Estimated by a model fitted to DFT

estimated HSE06 gives the nearest-neighbour pair of Y on the Hf sublattice and a single N interstitial in monoclinic HfO2 an energy released by the reaction Y_Hf(-1) + N_i(+2) → Y_Hf–N_i(+1) of 0.77 eV.

estimated HSE06 predicts that a nearest-neighbor pair of an iron interstitial and carbon replacing a silicon atom in zinc-blende SiGe (F-43m) (an ordered alloy) has a binding energy (Fermi level at mid-gap) of 0.11 eV.

ML-estimated HSE06 gives the C_O-In_Al complex in sapphire (Al2O3) a binding energy at E_F = the valence band's top of -0.1 eV.

ML-HSE06 gives one C atom in place of a host Si atom and substitutional Sc on the Zr site side by side in ZrSiO4 (I41/amd) an energy lowering upon pairing, C_Si(+1) + Sc_Zr(0) → C_Si–Sc_Zr(+1) of 0.37 eV.

estimated HSE06 gives a hafnium atom occupying a zinc site paired with scandium replacing a zinc atom in wurtzite ZnO a binding energy (Fermi level at mid-gap) of -0.84 eV.

ML-predicted HSE06 gives a complex of La on the Ti site and N in place of one O atom in anatase TiO2 a binding energy (attraction positive) for La_Ti(-1) + N_O(-1) → La_Ti–N_O(-2) of -0.44 eV.

ML-estimated HSE06 gives tin at a boron site beside a nitrogen atom occupying a boron site in h-BN (P63/mmc) a defect-pair binding energy for N_B(0) + Sn_B(-1) → N_B–Sn_B(-1) of 1.35 eV.

estimated HSE06 predicts that Ca replacing an Al atom next to Ni in place of one Al atom in wurtzite AlN has a binding energy (positive if they attract) (between neutral defects) of 0.55 eV.